Estimated by a model fitted to DFT

When the C_i defect as a nearest neighbour of a single Nb atom replacing Si in β-Si3N4 [P63/m] is calculated with estimated HSE06, the binding energy (positive if they attract) (Fermi level at the conduction band's bottom) is 0.47 eV.

When La on W's site next to interstitial F in bulk 2H-WS2 is calculated with ML-estimated HSE06, the fixed-charge binding energy for La_W(0) + F_i(-1) → La_W–F_i(-1) is 0.79 eV.

When N on the O sublattice adjacent to substitutional Mg on the Zr site in ZrSiO4 [I41/amd] is calculated with estimated HSE06 (remark: shallow levels aren't counted), the energy of the -2/-3 transition above the valence band top is 3.62 eV.

We ran ML-predicted r2SCAN on Fe_i(0) in In0.5Ga0.5As, with In and Ga in alternate (001) planes (the real alloy is mostly random) and found that its migration barrier is 0.31 eV.

We ran surrogate HSE06 on the first-neighbour pair formed by a single Ni interstitial and the Sr_Al substitutional defect in theta-Al2O3 and found that its binding energy (positive if they attract) (between neutral defects) is 3.48 eV.

We ran estimated HSE06 on a complex of potassium substituting for tin and tellurium in place of one oxygen atom in alpha-SnO [P4/nmm] and found that its charge-neutral pair binding energy is 0.55 eV.

We ran estimated HSE06 on the Ta_Ga-Ga_i complex in β-Ga2O3 [C2/m] and found that its binding energy (positive if they attract) (Ta_Ga(+1) + Ga_i(+2) → Ta_Ga–Ga_i(+3)) is 0.37 eV.

When the Fe_i-H_i complex in cubic BN is calculated with ML-estimated HSE06, the binding energy (Fermi level at the conduction band's bottom) is 0.81 eV.

When C on Al's site next to Li on Al's site in 2H-AlN is calculated with estimated HSE06, the charge-neutral pair binding energy is 4.48 eV.

We ran surrogate HSE06 on the As_Si-C_i complex in α-quartz SiO2 and found that its binding energy (positive if they attract) (As_Si(+1) + C_i(+1) → As_Si–C_i(+2)) is -0.76 eV.

When Si on O's site next to a vacancy of Zr in monoclinic ZrO2 [P21/c] is calculated with ML-HSE06, the pair binding energy at total charge 0 is 5.99 eV.

We ran surrogate HSE06 on Fe on Hf's site next to interstitial Mn in monoclinic HfO2 and found that its complex binding energy, Fe_Hf(-1) + Mn_i(0) → Fe_Hf–Mn_i(-1) is 1.43 eV.